Values estimated by a neural network for materials that may not exist.

We ran ML-r2SCAN with HSE06 band edges on the α-Ga₂O₃(0001)/CaSi₂ interface (remark: this method failed a lab check) and found that its Schottky barrier height for electrons is 0.03 eV.
We ran ML-r2SCAN with HSE06 band edges on the 6H-SiC(0001̄)/NiAs₂ interface (remark: this method failed a lab check) and found that its Schottky barrier height for electrons is 1.22 eV.
When the Ge(001)/ZrRu₂ interface is calculated with ML-r2SCAN with HSE06 band edges (remark: this method failed a lab check), the Schottky barrier height for electrons is 0.45 eV.
When CaAu5 on AlN(10-10) is calculated with ML-r2SCAN with HSE06 band edges (remark: this method failed a lab check), the Schottky barrier height for electrons is 2.69 eV.
We ran ML-r2SCAN with HSE06 band edges on the α-Ga₂O₃(0001)/Cu interface (remark: this method failed a lab check) and found that its Schottky barrier height for electrons is 1.62 eV.
When the Ga₂AsSb(110)/TiGa₃ interface is calculated with ML-r2SCAN with HSE06 band edges (remark: this method failed a lab check), the Schottky barrier height for electrons is 0.13 eV.
We ran ML-r2SCAN with HSE06 band edges on the diamond(001)/ZrRuSi interface (remark: this method failed a lab check) and found that its Schottky barrier height for electrons is 4.06 eV.
We ran ML-r2SCAN with HSE06 band edges on the AlGaN₂(101̄0)/Ag₃In interface (remark: this method failed a lab check) and found that its Schottky barrier height for electrons is 2.07 eV.
When the Si(111)/La₃Sn₇ interface is calculated with ML-r2SCAN with HSE06 band edges (remark: this method failed a lab check), the Schottky barrier height for electrons is 0.43 eV.
When the Ge(110)/Rh₂P interface is calculated with ML-r2SCAN with HSE06 band edges (remark: this method failed a lab check), the Schottky barrier height for electrons is 0.51 eV.
We ran ML-r2SCAN with HSE06 band edges on the SiGe(110)/HfPt₃ interface (remark: this method failed a lab check) and found that its Schottky barrier height for electrons is 0.73 eV.
When the Si(111)/ZrNi₂Si₂ interface, with interfacial Au is calculated with ML-r2SCAN with HSE06 band edges (remark: this method failed a lab check), the Schottky barrier height for electrons is 0.55 eV.
When the InGaP₂(001)/Mg₂Y interface is calculated with ML-r2SCAN with HSE06 band edges (remark: this method failed a lab check), the Schottky barrier height for electrons is 0.52 eV.
When Ca5Au2 on ZnO(10-10) is calculated with ML-r2SCAN with HSE06 band edges (remark: this method failed a lab check), the Schottky barrier height for electrons is -0.19 eV.
When the AlN(101̄0)/ErSb interface is calculated with ML-r2SCAN with HSE06 band edges (remark: this method failed a lab check; 4f levels left out), the Schottky barrier height for electrons is 2.43 eV.
We ran ML-r2SCAN with HSE06 band edges on the AlGaAs₂(110)/Hf₂Ga interface (remark: this method failed a lab check) and found that its Schottky barrier height for electrons is 0.69 eV.